Estimates from a network trained on simulations for real and hypothetical materials (not calculations).

When ZrGe₃Ir₂Ru₂ (Fm3̄m) is calculated with ML-DFT-r2SCAN, the G-modulus is 73 GPa.

When B (R3̄m) is calculated with ML-DFT-r2SCAN, the average linear thermal expansion coefficient at room temperature is 3.2 10⁻⁶/K.

We ran ML-r²SCAN+rVV10 on the (001) surface of GeSeS (P42/nmc) and found that its ionization potential (IP) is 5.73 eV.

We ran ML-PBEsol + spin-orbit coupling on ScBe₂CuGe₄Ru₄ (Cmcm) and found that its electrical resistivity at 300 K is 35.9 μΩ cm.